Surrogate-model predictions

Calculations on the +2 state of diffusing Se interstitials in AlN (wurtzite) with surrogate r2SCAN yield a migration barrier of 1.61 eV.
With estimated HSE06, we obtain for the +3 state of Hf on interstitial sites in ZnS (zinc-blende) a hopping barrier for long-range diffusion of 1.45 eV.